Formula  Space group  Functional  Remark  Result
CdF$_{2}$(110) (Fm$\bar{3}$m)/HfO$_{2}$(100) (P4$_{2}$/nmc) stack  -  ML-r2SCAN+rVV10 with HSE06 band edges  -  valence band offset of CdF$_{2}$ with respect to HfO$_{2}$ -2.05 eV
F$_{3}$MgRb  P6$_{3}$/mmc, no. 194  ML-r²SCAN  -  formation energy per atom -3.55 eV atom⁻¹
HfI$_{6}$Ni  P$\bar{3}$1m, no. 162  ML-r2SCAN+rVV10  -  effective hole mass 1.47 mₑ
K0.5Na0.5TaO3/BiAlO3 on SrHf0.25Ti0.75O3(001)  -  an ML model of a dielectric-dependent hybrid with spin–orbit coupling  this method failed a lab check  valence band offset of K$_{0.5}$Na$_{0.5}$TaO$_{3}$ with respect to BiAlO$_{3}$ -0.69 eV